# Values estimated by a neural network for real and hypothetical materials (not first-principles results)

According to ML-r²SCAN with HSE06 band edges, Nb$_{Ce}$ in pyrochlore lanthanum cerate (remark: further charges may be stable) has a charge-state transition level (0/-1) under the CBM of 0.37 eV.
According to ML-hybrid DFT (HSE06), Zr on Sb's site in B6Sb (R-3m) (remark: further charges may be stable) has a charge-state transition level (0/-1) under the CBM of 1.99 eV.